Learned estimates of DFT results for materials that may not exist (not calculations)

formula & symmetry & case & theory & remark & result \\
\hline
BaZrO$_3$–LaAl$_{0.5}$Sc$_{0.5}$O$_3$ heterointerface, coherently strained to (001)-oriented SrTiO$_3$ & - & - & an ML model of a dielectric-dependent hybrid + SOC & this method failed a lab check & VBO (first layer relative to the second layer) -0.28 eV \\
Cs3BSe3 & P21/m & (001) surface & ML-r2SCAN+rVV10 & - & surface energy per unit area 0.22 J/m^2 \\
MoRu/a-HfO$_2$, interfacial oxygen 7 nm⁻² & - & - & ML-r2SCAN meta-GGA & a learned potential made the glass; this method failed a lab check & EWF 4.84 eV \\
amorphous Te$_{62}$As$_{31}$Ga$_7$ & - & - & ML-r2SCAN+D3 & a learned potential made the glass & formation energy per atom 0.05 eV atom⁻¹ \\
LaTh6Sc3N12 & R3c & interstitial N & ML-HSE06 hybrid DFT & further charges may be stable & E(0/+1) - E$_{VBM}$ 0.75 eV \\
Co$_3$Fe/a-HfO$_2$ & - & - & ML-r2SCAN meta-GGA & a learned potential made the glass & unrelaxed work of adhesion 2.08 J/m^2 \\
R3m GeTe(11-20)/P2$_1$/m PbTi$_3$O$_7$(100) interface & - & - & ML-r2SCAN+rVV10 & this method failed a lab check & work of separation W$_{sep}$ 0.40 J/m^2 \\
tetragonal Zr$_2$MgScO(3 1 2) surface & No. 123 & - & ML-r2SCAN meta-GGA & - & surface energy per unit area 1.54 J/m^2 \\